Machine-learning estimates, not calculations

Q: What does estimated r²SCAN+rVV10 give for Ti₂GaN(0001) with a VH₂(111) overlayer?
A: The work of separation W_sep is 4.59 J/m².

Q: What does estimated r²SCAN+rVV10 give for I-42m Ag2BaGeS4(100) on P4/mmm K2PtCl4(100)?
A: The work of separation W_sep is 0.25 J/m².

Q: What does estimated r²SCAN+rVV10 give for AlN(0001)A with a ScB₂(0001) overlayer (remark: this method failed a lab check: work of separation)?
A: The work of separation W_sep is 4.29 J/m².

Task: estimate the estimated r²SCAN+rVV10 result for Hf(0001) on C(110) (diamond structure) (remark: this method failed its lab check).
Answer: work of separation W_sep 5.8 J/m²

Q: What does estimated r²SCAN+rVV10 give for Ga₂AsP(100) [zincblende (110)] with a Ca₃WO₆(10-1) overlayer?
A: The work of separation W_sep is 1.22 J/m².

Task: estimate the estimated r²SCAN+rVV10 result for Ti₈C₅(0001) with a NbB(010) overlayer.
Answer: work of separation W_sep 5.06 J/m²

Task: estimate the estimated r²SCAN+rVV10 result for LiF(100) with a Si₃Ge(210) [diamond structure (310)] overlayer.
Answer: work of separation W_sep 0.39 J/m²

Task: estimate the estimated r²SCAN+rVV10 result for RuAl(110) on Bi2O3(−101) (bismite structure) (remark: this method failed a lab check: a work of adhesion's change between two substrates).
Answer: work of separation W_sep 1.51 J/m²

Task: estimate the estimated r²SCAN+rVV10 result for Ac(111) with a Zr₂Se(100) overlayer.
Answer: work of separation W_sep 1.7 J/m²

Q: What does estimated r²SCAN+rVV10 give for R-3m Ba3P2O8(0001) on Cmc21 Zn2PN3(100)?
A: The work of separation W_sep is 0.68 J/m².

Q: What does estimated r²SCAN+rVV10 give for the Ti-ended Ti₅Si₃(10−11)/Ir(001) interface (remark: this method has passed no lab check, and failed one on pairs that react)?
A: The work of separation W_sep is 6.02 J/m².

Q: What does estimated r²SCAN+rVV10 give for rhombohedral MoS₂(0001) with a ZnGeO₃(0001) overlayer?
A: The work of separation W_sep is 0.52 J/m².